ML estimates for known or invented materials (not first-principles results).

Calculations on a chlorine-for-oxygen substitution in CuInO2 (copper indium oxide) (space group R-3m, rhombohedral) with ML-r2SCAN with HSE06 band edges (remark: further charges may be stable) yield a (+1/0) thermodynamic transition level above the valence band edge of 1.59 eV.
Calculations on glassy Sr/Ti/Al-doped SiO2 (8 cation % Sr, 3 cation % Ti and 2 cation % Al) with an ML model of a learned potential yield a mass density of 2.36 g/cc.
Calculations on glassy germanium-selenium-sulfur (4 at.% Ge, 7 at.% Se and 89 at.% S) with an ML model of a learned potential yield a mass density of 2.18 g/cc.
With ML-r2SCAN meta-GGA, we obtain for Be3CdGe8Sb8 (space group P4/m, tetragonal) a bulk modulus B_0 of 52 GPa.